Surrogate-model predictions

{"formula": "wurtzite AlN", "sg": "P63mc", "case": "Ba on Al's site next to Ge on Al's site", "xc": "estimated HSE", "remark": "shallow levels aren't counted", "ε(+2/+1) − Ev [eV]": 0.61}